Machine-learning estimates, not calculations

At the ML-predicted HSE06 level, the 1NN complex of H at an interstitial site with a single Ga interstitial in wurtzite GaN shows a binding energy for all-neutral constituents of 2.5 eV.